| Compound | Symmetry | Method | Enthalpy of formation [eV atom⁻¹] |
|---|---|---|---|
| In<sub>6</sub>Pd<sub>2</sub>Rh | P-3m1 | ML-r2SCAN | -0.44 |
| IrMnSb<sub>2</sub> | P-3m1 | ML-r2SCAN | -0.31 |
| WMo4TcC6 | P-62m | ML-r2SCAN | -0.13 |
| Zn<sub>12</sub>SiSe<sub>7</sub>O<sub>32</sub> | P2<sub>1</sub>/c | ML-r2SCAN | -1.31 |